Estimated by a model fitted to DFT

surrogate r2SCAN+rVV10 predicts that cubic Ge(111) deposited on antifluorite Na2O(110) has a W_sep of 1.17 J m-2.